Within ML-r²SCAN, the a-HfSiO$_4$/crystalline IrN interface (remark: a learned potential made the glass) is found to have an unrelaxed W$_{sep}$ of 1.04 J/m^2. Zr3SbN in Cmcm was studied in ML-r²SCAN (remark: without LO-TO splitting), where its highest optical phonon frequency at Γ equals 514 cm^-1. Within ML-r2SCAN+rVV10, CrSe$_4$Te in C2/m, monoclinic is found to have a formation energy of -0.33 eV/atom. CaGeN2 in P41212 was studied in ML-r²SCAN, where its high-frequency dielectric constant ε$_∞$ equals 4.96. Within ML-r²SCAN, La$_2$Na$_2$O$_6$Sn in C2, monoclinic is found to have a bulk modulus K of 84 GPa. Within ML-HSE06, Mg4VO5 in I4/mmm is found to have a predicted bandgap energy of 2.89 eV. single-layer PtS$_2$ in contact with Os(10$\bar{1}$0) was studied in ML-r2SCAN+rVV10 with HSE06 band edges (remark: this method failed a lab check), where its φ$_{Bn}$ equals 1.52 eV. K$_2$NiSe$_2$ in Immm, orthorhombic was studied in ML-DD-r2SCANH with spin-orbit coupling, where its predicted bandgap energy equals 2.24 eV. LiS$_6$Ti$_3$ in P$\bar{3}$m1, trigonal was studied in ML-r2SCAN+rVV10, where its predicted bandgap energy equals 0.00 eV. Within ML-r²SCAN, the a-Al$_2$O$_3$/Al$_3$Pt interface (remark: a learned potential made the glass; this method failed a lab check) is found to have an effective metal work function of 3.68 eV. Bi$_4$Ca$_3$Sn$_2$Sr$_3$ in C2/m, monoclinic was studied in ML-r²SCAN, where its plasma energy ħω_p equals 1.36 eV. SiSb2As2PdS7 in R-3 (at 300 K) was studied in ML-r2SCAN+rVV10, where its κ$_L$ (isotopically pure) equals 1.68 W/(m·K). PdZnSi4 in R-3m was studied in ML-r²SCAN, where its electron-phonon resistivity at 300 K equals 23.3 uOhm cm. Within ML-r2SCAN with HSE06 band edges, the interface between LaPd$_5$ and InAlAs$_2$(110) (remark: this method failed a lab check) is found to have a φ$_{Bn}$ of 0.59 eV. Within ML-r2SCAN+U and HSE06, Rb3TiBr6 in P21/c is found to have a total (electronic + ionic) dielectric constant of 7.1. Within ML-r²SCAN, the Ba$_4$OSb$_2$ (0 0 1) surface in I4/mmm, tetragonal is found to have an ionization potential (IP) of 3.09 eV. Within ML-r2SCAN on a learned potential's paths, vacancy-mediated La self-diffusion in AlCoLaO$_6$Y in Pc, monoclinic (ion charge: 2, path: the easiest) is found to have a migration energy of 3.83 eV. Within ML-r2SCAN+rVV10, the K$_2$PS$_4$Tl (10$\bar{1}$0) surface in P6$_3$, hexagonal is found to have an ionization potential (IP) of 4.51 eV. HfO$_7$RuSr$_3$ in I4mm, tetragonal was studied in ML-r²SCAN, where its bulk modulus K equals 152 GPa. Pmc2$_1$ AlInN$_2$(100) [wurtzite (11-20)] deposited on Pbca PdS$_2$(001) was studied in ML-r2SCAN+rVV10 (remark: this method failed a lab check), where its interfacial work of separation equals 0.78 J/m^2. AcCa$_2$N$_4$Nb in Pmn2$_1$, orthorhombic was studied in ML-r²SCAN, where its total (electronic + ionic) dielectric constant equals 13.3. Within ML-r²SCAN, the Ag$_2$CuPd$_3$ (10$\bar{1}$3) surface in P$\bar{3}$m1, trigonal is found to have an electron work function of 4.78 eV. C$_6$N$_9$Sm in C2/m, monoclinic was studied in ML-HSE06 (remark: 4f levels left out), where its predicted bandgap energy equals 4.44 eV. Mg6PN3 in Ia-3 was studied in ML-HSE06, where its high-frequency dielectric constant ε$_∞$ equals 5.72. Within ML-r²SCAN, the MoSSe (10$\bar{1}$0) surface in P$\bar{6}$m2, hexagonal is found to have a surface energy γ of 1.36 J/m^2. Within ML-r2SCAN+rVV10 with HSE06 band edges, P6$_3$/mmc WSe$_2$(0001)/Pm$\bar{3}$m LaAlO$_3$(110) is found to have a valence band discontinuity ΔE$_v$ (positive if higher in WSe$_2$) of 2.33 eV. F$_6$Mn$_2$Sn in C2/m, monoclinic was studied in ML-r2SCAN+U, where its valence-band hole effective mass equals 2.88 m_e. Within ML-HSE06, LiInTi2O6 in C2/c is found to have a total (electronic + ionic) dielectric constant of 11.8. La16VNiC2Se12S6 in R-3m was studied in ML-r2SCAN+rVV10, where its plasma energy ħω_p equals 1.16 eV. YInS3 in P21/m (at 300 K) was studied in ML-r2SCAN+rVV10, where its κ$_L$ (isotopically pure) equals 1.98 W/(m·K). Ba2Mn3Co3Ge4 in P63/mmc was studied in ML-r²SCAN, where its plasma energy ħω_p equals 2.19 eV. Within ML-r2SCAN+rVV10, KMgSbTe$_3$ in P2$_1$/m, monoclinic (for T = 300 K) is found to have a κ$_L$ (isotopically pure) of 0.84 W/(m·K).